Predictions of a model fitted to DFT (not simulated directly)

We ran an ML model of a dielectric-dependent hybrid + spin-orbit coupling on YInO3/YIn0.75Lu0.25O3 on Ba0.5Sr0.5HfO3(001) (remark: this method failed a lab check) and found that its valence band offset ΔE_v (positive if lower in YIn0.75Lu0.25O3) is -0.02 eV.
We ran ML-HSE06 with spin-orbit coupling where it matters, averaged at 300 K, over all directions on ordered K0.5Na1.5CuP (space group Pm) and found that its average effective mass of holes with the HSE06 hybrid functional is 0.89 m0.
We ran ML-DFT (r2SCAN) on a dilute Rh solute in V (space group Im-3m) and found that its heat of solution ΔH_sol from the pure element is -1.70 eV.
We ran ML-DFT (r2SCAN) on the (10-18) Co5La surface (space group P-3m1) and found that its E_surf is 1.51 J/m^2.
We ran ML-r2SCAN+rVV10 on Ca2InBiSb (space group P21/m) and found that its shear modulus G is 17.9 GPa.
When the (001) surface of BeZn2Ge3As6 (space group C2) is calculated with ML-RPBE, the DFT (RPBE) adsorption energy for H* is -0.08 eV.
When the (20-21) surface of BaGe2 (space group P63mc) is calculated with ML-DFT (r2SCAN), the E_surf is 0.59 J/m^2.
When CaMg2Cu9 (space group P63/mmc) is calculated with ML-DFT (r2SCAN), the formation energy is -0.11 eV per atom.
When Mo4SiSe8 (space group F-43m) (at a temperature of 300 K) is calculated with ML-DFT (r2SCAN), the lattice thermal conductivity κ_l in the absence of isotopic disorder is 10.2 W m⁻¹ K⁻¹.
When La2Sn5 on AlGaN2(0001) is calculated with ML-r2SCAN with HSE06 band edges (remark: this method failed a lab check), the Φ_Bn is 1.51 eV.
We ran ML-DFT (r2SCAN) on ZrRhCuZn (space group P-6m2) and found that its compression modulus is 153 GPa.
We ran ML-DFT (r2SCAN) on the (110) surface of ZrSc2VGa3Mo14 (space group Cc) and found that its E_surf is 2.52 J/m^2.